A fitted model's guesses for possibly hypothetical materials

formula  space group  theory  stabilisation energy of the electron polaron [meV]
Cs2Ag2UTe4  C2/m, #12  ML-r²SCAN+rVV10 and r²SCAN  34
TlMg14AlO16  Pmmm, #47  ML-DFT-r2SCAN  189
Mg3OSe2  Cc, #9  ML-r²SCAN+rVV10 and r²SCAN  41
La4N2O3  C2/m, #12  ML-r²SCAN+rVV10 and r²SCAN  135
BiTeO4  Cc, #9  ML-DFT-r2SCAN  144
CaScCuSe3  R3m, #160  ML-DFT-r2SCAN  42
MgFeBe2S4  I-42m  ML-DFT-r2SCAN  66
Ba2BiInS5  Cmc21, #36  ML-r²SCAN+rVV10 and r²SCAN  43
SrGa2GeN4  I-42m, #121  ML-DFT-r2SCAN  45
YMgCuP2  P3m1, #156  ML-r²SCAN+rVV10 and r²SCAN  19
Sb2O3  R-3m  ML-r²SCAN+rVV10 and r²SCAN  113
YNiSb  F-43m, #216  ML-DFT-r2SCAN  7
Tl2SeO5  I4mm, #107  ML-DFT-r2SCAN  110
BaCa3Ge2  Pmc21, #26  ML-DFT-r2SCAN  10
In2GeS  C2, #5  ML-DFT-r2SCAN  1
Fr6AlSb3  P21/m, #11  ML-r²SCAN+rVV10 and r²SCAN  6